# Surrogate-model predictions for known or invented materials

When Hf2InC (P6_3/mmc) is calculated with ML-r2SCAN+rVV10, the bulk modulus is 143 GPa.

We ran ML-r2SCAN+rVV10 on V2Si2O7 (Fd-3m) and found that its bulk modulus is 295 GPa.

We ran ML-r2SCAN on Ba2Sr2Hf2Ni13As9 (Fmmm) and found that its bulk modulus is 97 GPa.

When TlAg4F5 (I4) is calculated with ML-r2SCAN, the bulk modulus is 56 GPa.

When As3Ga4 (C2/m) is calculated with ML-r2SCAN, the bulk modulus is 60 GPa.

We ran ML-r2SCAN+rVV10 on HgCl2 (C2/m) and found that its bulk modulus is 18 GPa.

When ZrCuGeAs (P4/nmm) is calculated with ML-r2SCAN+rVV10, the bulk modulus is 131 GPa.

We ran ML-r2SCAN on BaLaSbO5 (P21/c) and found that its bulk modulus is 96 GPa.